Provenance: each value below was estimated by a machine-learned model emulating the named method, and none was calculated or measured. Some random noise has been added.

The surrogate HSE prediction for the capture energy (drop in energy on adding one neutral interstitial to the neutral cluster) of the Li_i defect attached to the B4V complex in elemental silicon-I is 1.3 eV.
Estimated pairing energy (positive if bound) for neutral pair from neutral constituents for the Sᵢ–Ba_{Si} center in silicon (surrogate HSE): 2.71 eV.
For the Hf_i defect trapped by a monovacancy with four As substituted in its first shell in Si-I (remark: all defects neutral), the surrogate HSE interstitial-to-cluster binding energy is about 2.04 eV.
The surrogate HSE prediction for the binding energy (positive if they attract) (between neutral defects) of a chlorine–palladium defect pair (Cl_i–Pd_Ge) in diamond-cubic Ge (Fd-3m) is 1.1 eV.
The entry for a pair made of substitutional Ni and substitutional Sb (Ni_Si–Sb_Si) in silicon-I records the surrogate HSE pair binding energy for neutral defects (positive = bound) as about 2.0 eV.
For the (Vac$_\text{Ge}$ + Be$_\text{Ge}$) complex in zinc-blende SiGe (an ordered alloy), the surrogate HSE binding energy of the complex (positive means attraction) for neutral defects is about 0.0 eV.
If surrogate HSE is used for the complex formed when interstitial Li joins a vacant site bordered by four C in substitutional positions in diamond cubic Si (Fd-3m), the resulting interstitial trapping energy (energy before capture minus energy after, neutral charge states throughout) is about 2.63 eV.
Within surrogate HSE, the binding energy (neutral defects, positive means attraction) for a defect pair of interstitial S and a substitutional Re atom in elemental silicon-I comes to 1.0 eV.
The surrogate HSE result for the binding energy (> 0 is attractive) for neutral pair from neutral constituents of a Re–Zr defect pair (Re_Ge–Zr_Si) in zinc-blende SiGe (F-43m, compositionally ordered alloy) is 1.48 eV.
In the surrogate HSE description of the complex formed by substitutional Sb and substitutional Y in α-germanium, the complex binding energy (energy cost of separating the pair) for neutral defects is 2.0 eV.
The neutral-interstitial binding energy obtained with surrogate HSE for a single Si3V defect in diamond-cubic Ge (Fd-3m) after capturing a single Na interstitial is 0.89 eV.
With surrogate HSE, the attachment energy (one extra neutral interstitial joining a neutral cluster, positive if bound) for a vacant site bordered by one Te in substitutional positions in Si after capturing an interstitial Hf atom is 2.9 eV.
System: an interstitial vanadium atom attached to a vacant site bordered by two In in substitutional positions in α-Ge; functional: surrogate HSE; interstitial trapping energy (energy before capture minus energy after, neutral charge states throughout): 1.8 eV.
For a defect pair of a calcium atom occupying a silicon lattice site and a sodium atom occupying a germanium lattice site in zinc blende Si₀.₅Ge₀.₅ (an ordered alloy), the surrogate HSE pair binding energy (neutral pair from neutral constituents, energy cost of separating the pair) is 2.9 eV.
The interstitial-to-cluster binding energy that surrogate HSE assigns to the complex formed when a single Al interstitial joins the vacancy-dopant cluster MgV in diamond cubic Si (Fd-3m) (remark: all defects neutral) is 3.8 eV.
